Output of a DFT surrogate for possibly hypothetical materials

Crystal, Theory, Remark, Result
cubic CuI(110)/TiO2(100) [P42/mnm] interface, ML-r2SCAN+rVV10 with HSE06 band edges, -, valence band offset of CuI with respect to TiO2 2.6 eV
TiO2(112) [I41/amd]/orthorhombic CaMnO3(010) interface, ML-r2SCAN+rVV10 with HSE06 band edges, -, valence band offset of TiO2 with respect to CaMnO3 -0.2 eV
R3c BiFeO3(11-20) on P-3m1 HfSe2(0001), ML-r2SCAN+rVV10 with HSE06 band edges, -, valence band offset of BiFeO3 with respect to HfSe2 -1.4 eV
cubic YNiBi(110)/cubic BaSnO3(110) interface, ML-r2SCAN+rVV10 with HSE06 band edges, -, valence band offset of YNiBi with respect to BaSnO3 3.3 eV
cubic CdS(110)/monoclinic PbTi3O7(001) interface, ML-r2SCAN+rVV10 with HSE06 band edges, -, valence band offset of CdS with respect to PbTi3O7 0.4 eV
cuprite Cu2O(111)/ilmenite-type CaSnO3(01-12) interface, ML-r2SCAN+rVV10 with HSE06 band edges, -, valence band offset of Cu2O with respect to CaSnO3 2.6 eV
hexagonal BN(0001)/half-Heusler HoNiSb(100) interface, ML-r2SCAN+rVV10 with HSE06 band edges, 4f levels left out, valence band offset of BN with respect to HoNiSb -3.9 eV
cubic SrS(100)/cubic LaN(100) interface, ML-r2SCAN+rVV10 with HSE06 band edges, -, valence band offset of SrS with respect to LaN -1.6 eV
c-BN(110)/perovskite YScO3(100) interface, ML-r2SCAN+rVV10 with HSE06 band edges, -, valence band offset of BN with respect to YScO3 1.5 eV
hexagonal ZnO(10-10)/wurtzite-derived Mg2PN3(100) interface, ML-r2SCAN+rVV10 with HSE06 band edges, -, valence band offset of ZnO with respect to Mg2PN3 -0.9 eV
"cubic NaBr(100)/cubic SiGe(110) interface, coincidence cell 2", ML-r2SCAN+rVV10 with HSE06 band edges, -, valence band offset of NaBr with respect to SiGe -2.7 eV
spinel ZnCr2O4(111)/hexagonal InGaO3(0001) interface, ML-r2SCAN+rVV10 with HSE06 band edges, -, valence band offset of ZnCr2O4 with respect to InGaO3 1.4 eV
R-3m Sr3V2O8(01-12) on I4/m Ga2Te5(101), ML-r2SCAN+rVV10 with HSE06 band edges, -, valence band offset of Sr3V2O8 with respect to Ga2Te5 -3.1 eV
C2/c Y2MoO6(010) on Fm-3m SrF2(111), ML-r2SCAN+rVV10 with HSE06 band edges, -, valence band offset of Y2MoO6 with respect to SrF2 2.8 eV
TiO2(100) [P42/mnm]/orthorhombic Sb2S3(101) interface, ML-r2SCAN+rVV10 with HSE06 band edges, -, valence band offset of TiO2 with respect to Sb2S3 -2.0 eV
trigonal SrZn2As2(0001)/pyrochlore La2Zr2O7(110) interface, ML-r2SCAN+rVV10 with HSE06 band edges, -, valence band offset of SrZn2As2 with respect to La2Zr2O7 3.4 eV